Rough figures, taken from calculations and perturbed at random.

[approximate r²SCAN+rVV10 with HSE06 band edges] The conduction band offset (film relative to the substrate) for P4/nmm SnO(001) on P63/mmc Zr2N2S(0001) is -0.31 eV.
Property: conduction band offset (film relative to the substrate); system: R-3m yttrium oxyfluoride (0001) with a Pnma yttrium fluoride (101) overlayer; approximate r²SCAN+rVV10 with HSE06 band edges value: 1.4 eV.
The approximate r²SCAN+rVV10 with HSE06 band edges number for the conduction band offset (film relative to the substrate) of P-4m2 InGaP2(001) [zincblende (100)] on I-42d CaGeN2(001) is about -1.35 eV.
The predicted conduction band offset (film relative to the substrate) for P-4m2 AlInP2(100) [zincblende (110)] on C2/c Li3TaO4(001), using approximate r²SCAN+rVV10 with HSE06 band edges, is -0.74 eV.
Density functional theory with approximate r²SCAN+rVV10 with HSE06 band edges puts the conduction band offset (film relative to the substrate) for P-4m2 HgCdTe2(001) [zincblende (100)] on P-4m2 CdZnTe2(100) [zincblende (110)] at -1.08 eV.
With exchange and correlation described by approximate r²SCAN+rVV10 with HSE06 band edges, the conduction band offset (film relative to the substrate) for I4/mmm Ca4P2O (001) with an I-4 boron phosphate (100) overlayer is about -0.63 eV.
The approximate r²SCAN+rVV10 with HSE06 band edges value of the conduction band offset (film relative to the substrate) for C2/c lithium orthotantalate (001) with a Pnnm tetraindium tritelluride (010) overlayer is about -1.30 eV.
The approximate r²SCAN+rVV10 with HSE06 band edges number for the conduction band offset (film relative to the substrate) of Pm-3m strontium titanate (100) with a P4mm barium titanate (100) overlayer is 0.78 eV.
We report the approximate r²SCAN+rVV10 with HSE06 band edges conduction band offset (film relative to the substrate) for P-1 HfZrO4(001) [baddeleyite (001)] on P4/nmm WO3(001) as 5.2 eV.
Entry for Cmcm Sr3Sn2O7(001) on I-42d CuInSe2(103): approximate r²SCAN+rVV10 with HSE06 band edges conduction band offset (film relative to the substrate) = 0.77 eV.
The table lists the approximate r²SCAN+rVV10 with HSE06 band edges conduction band offset (film relative to the substrate) for P-4m2 CdZnTe2 (100) [zincblende (110)] with a R-3c tellurium trioxide (11-20) overlayer as -1.08 eV.
Within the approximate r²SCAN+rVV10 with HSE06 band edges approximation, the conduction band offset (film relative to the substrate) for Fd-3m magnesium aluminate (110) with a Pnma lanthanum lutetium oxide (100) overlayer takes the value -0.24 eV.
The approximate r²SCAN+rVV10 with HSE06 band edges number for the conduction band offset (film relative to the substrate) of P63/mmc BaAgP (0001) with a Cmcm thallium iodide (010) overlayer is -1.09 eV.
If approximate r²SCAN+rVV10 with HSE06 band edges is used for R-3m KPrO2 (0001) with a Fm-3m ceria (111) overlayer (remark: 4f levels left out), the resulting conduction band offset (film relative to the substrate) is about -3.7 eV.
